Properties predicted by machine learning for possibly hypothetical materials

Task: estimate the ML-r2SCAN with HSE06's shift result for amorphous Al26.5Sr16.9O56.6 (remark: a learned potential made the glass; this method failed a lab check).
Answer: estimated Tauc gap energy ET 5.10 eV

Task: estimate the ML-r2SCAN on a learned potential's paths result for Te diffusion via vacancies in Pd3TeO6 [R-3] (ion charge: 2, path: the easiest).
Answer: migration energy ΔEm 2.48 eV

Task: estimate the ML model of the study of adsorption in HSE06+D4 (starting from r2SCAN's structures) result for ZnSiN2 (011) [Pmc21].
Answer: CO adsorption energy (HSE06+D4) -1.08 eV

Q: What does ML-DFT-r2SCAN give for HfIr on amorphous Al2O3 (remark: a learned potential made the glass)?
A: The unrelaxed W_sep is 3.23 J/m².

Task: estimate the ML-DFT-HSE06 result for V_S in BaCuPS4 [I-4] (remark: further charges may be stable).
Answer: acceptor level (1-/0) above Ev 2.37 eV

Task: estimate the ML-r2SCAN+rVV10 result for amorphous Hf58Lu42 oxynitride with 34% N (remark: a learned potential made the glass).
Answer: E-modulus 142 GPa

Q: What does ML-r2SCAN+rVV10 give for Pm-3m TmIn3(111) on Pnnm InS(100) (remark: this method failed a lab check)?
A: The separation work is 0.89 J/m².

Task: estimate the ML-DFT-r2SCAN result for NbTcHg3 [Fmm2].
Answer: estimated energy gap 0.00 eV

Task: estimate the ML-r2SCAN+U result for Na4Cu2TiSnO8 [P-1] (remark: without LO-TO splitting).
Answer: top zone-centre optical mode 648 cm⁻¹

Q: What does ML-r2SCAN+rVV10 give for Ca2AlGeP [P21/m] (remark: without LO-TO splitting)?
A: The top zone-centre optical mode is 446 cm⁻¹.

Q: What does ML-r2SCAN+U give for V_Ca (q = 0) in Ca3ZnCoF6 [C2/c] (calcium-rich environment)?
A: The formation energy E_f is 4.06 eV.

Q: What does ML-DFT-r2SCAN give for Sr5LaZn6 [P-4m2]?
A: The plasma frequency is 3.70 eV.

Q: What does ML-r2SCAN+rVV10 give for Mg20Te15Se2S3 (131) [Cmc21]?
A: The VBM depth below vacuum is 6.01 eV.

Q: What does ML-r2SCAN+rVV10 give for amorphous Mg80La20 oxide (remark: a learned potential made the glass)?
A: The volumetric mass density is 3.97 g cm⁻³.

Task: estimate the ML-DFT-r2SCAN result for Ni2Si3 [Cm].
Answer: electrical resistivity at 300 K 12.5 μΩ cm

Q: What does ML-r2SCAN+rVV10 with HSE06 band edges give for a tetragonal MoB(001) contact to orthorhombic CaNb2O6(010) (remark: this method failed a lab check)?
A: The n-type Schottky barrier height is 1.25 eV.

Q: What does ML-DFT-r2SCAN give for Cs4Li4HfZrSe4S4 [P-1]?
A: The electron band mass is 1.55 m₀.

Q: What does ML-r2SCAN+D4 give for the (100) surface of GeSiTe3 [P21/c]?
A: The VBM depth below vacuum is 5.16 eV.

Q: What does ML-DFT-r2SCAN give for Ta2VCr3 [R-3m]?
A: The electrical resistivity at 300 K is 18.0 μΩ cm.

Task: estimate the ML-DFT-r2SCAN result for AgGe2Sb2Te7 [R-3m].
Answer: shear modulus of elasticity 13.8 GPa

Task: estimate the ML-DFT-r2SCAN result for La4Nb5Zn15 [P6/mmm].
Answer: formation enthalpy -0.21 eV/atom

Task: estimate the ML-r2SCAN+rVV10 result for C16H26NiO2S4 [P-1].
Answer: bulk modulus 11.7 GPa

Q: What does ML-r2SCAN+rVV10 give for amorphous Ti19.8Mg7.6P7.3O65.3 (remark: a learned potential made the glass)?
A: The volumetric mass density is 3.42 g cm⁻³.

Task: estimate the ML-r2SCAN+rVV10 with HSE06 band edges result for a cubic BaSnO3(100)/cubic BaSnO3(110) stack.
Answer: ΔEv (film relative to the substrate) 0.18 eV